Machine-learning estimates, not calculations

NiO(100) covered by TaTe4(100); ML-r²SCAN+rVV10 (remark: this method failed a lab check: work of separation); work of separation per unit area 0.72 J/m^2
ThOS(001) covered by rhombohedral MoS2(0001); ML-r²SCAN+rVV10; work of separation per unit area 0.32 J/m^2